Machine-learning estimates, not calculations

{"compound": "β-Ga2O3", "space_group": "C2/m, #12", "system": "Ge-K pair (Ge_Ga–K_i)", "method": "estimated HSE06", "binding energy (positive if they attract) (between neutral defects) [eV]": -0.17}
{"compound": "α-quartz GeO2", "system": "Si-Y pair (Si_O–Y_Ge)", "method": "estimated HSE06", "remark": "shallow levels aren't counted", "transition level above valence band (0/-1) [eV]": 3.93}
{"compound": "monoclinic HfO2", "space_group": "P21/c, #14", "system": "Cd-Be pair (Cd_Hf–Be_i)", "method": "ML-predicted HSE06", "binding energy (positive if they attract) (Fermi level at the host's own trapped hole's level) [eV]": 0.23}
{"compound": "La2O3", "space_group": "P-3m1", "system": "I migration by the interstitial mechanism, hexagonal, charge +1", "method": "ML-estimated r2SCAN", "migration barrier [eV]": 1.02}
{"compound": "BN", "space_group": "F-43m, #216", "system": "Sn-Zr pair (Sn_B–Zr_B)", "method": "ML-HSE06", "remark": "shallow levels aren't counted", "transition level above valence band (-1/-2) [eV]": 5.6}
{"compound": "diamond-cubic Ge", "system": "migration of the Br interstitial, charge state +3", "method": "estimated r2SCAN", "migration barrier [eV]": 1.7}
{"compound": "rutile TiO2", "system": "migration of the P interstitial, charge state +1", "method": "estimated r2SCAN", "migration barrier [eV]": 0.94}
{"compound": "β-Si3N4", "system": "As-S pair (As_N–S_N)", "method": "ML-estimated HSE06", "remark": "shallow levels aren't counted", "transition level above valence band (-1/-3) [eV]": 5.52}
{"compound": "zinc blende GaP", "system": "Cd-La pair (Cd_Ga–La_Ga)", "method": "estimated HSE06", "binding energy (positive if they attract) (between neutral defects) [eV]": 0.16}
{"compound": "calcium fluoride (CaF2)", "space_group": "Fm-3m, #225", "system": "Ag-As pair (Ag_Ca–As_F)", "method": "ML-HSE06", "binding energy (positive if they attract) (Ag_Ca(-1) + As_F(0) → Ag_Ca–As_F(-1)) [eV]": 1.24}
{"compound": "hafnium zirconium oxide (HfZrO4)", "space_group": "Pc, #7", "system": "Se-Te pair (Se_O–Te_O), an ordered alloy", "method": "estimated HSE06", "binding energy (positive if they attract) (Fermi level at the host's own trapped hole's level) [eV]": -4.07}
{"compound": "wurtzite AlN", "space_group": "P63mc", "system": "As on N's site next to La on Al's site", "method": "ML-predicted HSE06", "remark": "shallow levels aren't counted", "transition level below conduction band (+1/0) [eV]": 3.92}
{"compound": "periclase (MgO)", "system": "pair made of Cl replacing O and the vanadium interstitial", "method": "estimated HSE06", "binding energy (positive if they attract) (Cl_O(+1) + vanadium_i(+3) → Cl_O–vanadium_i(+4)) [eV]": -1.24}
{"compound": "3C-SiC", "system": "Bi-S pair (Bi_C–S_C)", "method": "ML-estimated HSE06", "binding energy (positive if they attract) (Bi_C(0) + S_C(+2) + e⁻ → Bi_C–S_C(+1)) [eV]": 0.15}
{"compound": "bulk 2H-MoS2", "system": "migration of the Te interstitial, charge state +2", "method": "ML-predicted r2SCAN", "migration barrier [eV]": 1.14}
{"compound": "diamond cubic Si", "space_group": "Fd-3m, #227", "system": "Sb-Co pair (Sb_Si–Co_i)", "method": "estimated HSE06", "binding energy (positive if they attract) (Sb_Si(+1) + Co_i(+1) → Sb_Si–Co_i(+2)) [eV]": -0.46}
{"compound": "ZrSiO4", "space_group": "I41/amd", "system": "Ge on Zr's site next to a vacancy of O", "method": "surrogate HSE06", "remark": "shallow levels aren't counted", "transition level above valence band (0/-2) [eV]": 4.76}
{"compound": "sinoite (Si2N2O)", "system": "Al-Lu pair (Al_Si–Lu_Si)", "method": "estimated HSE06", "binding energy (positive if they attract) (Al_Si(0) + Lu_Si(+1) → Al_Si–Lu_Si(+1)) [eV]": 0.65}
{"compound": "bixbyite Y2O3", "system": "W–vacancy pair moving on the Y sublattice, charge state 0", "method": "ML-r2SCAN", "migration barrier [eV]": 3.09}
{"compound": "C", "space_group": "Fd-3m", "system": "Zn on C's site next to interstitial H", "method": "surrogate HSE06", "binding energy (positive if they attract) (Fermi level at the valence band's top) [eV]": 1.73}
{"compound": "zinc blende GaSb", "space_group": "F-43m, #216", "system": "N-Na pair (N_Sb–Na_Ga)", "method": "estimated HSE06", "binding energy (positive if they attract) (N_Sb(0) + Na_Ga(-1) → N_Sb–Na_Ga(-1)) [eV]": 0.97}
{"compound": "rhombohedral AlLaO3", "space_group": "R-3c, #167", "system": "Sr-Ti pair (Sr_La–Ti_La)", "method": "surrogate HSE06", "remark": "shallow levels aren't counted", "transition level above valence band (0/-1) [eV]": 3.34}
{"compound": "alpha-Al2O3", "space_group": "R-3c", "system": "Mo on Al's site next to Zr on Al's site", "method": "surrogate HSE06", "remark": "shallow levels aren't counted", "transition level below conduction band (+2/+1) [eV]": 4.31}
{"compound": "indium gallium zinc oxide (InGaZnO4)", "space_group": "P2/m, #10", "system": "In-Sc pair (In_Zn–Sc_In), an ordered alloy", "method": "estimated HSE06", "binding energy (positive if they attract) (between neutral defects) [eV]": 0.05}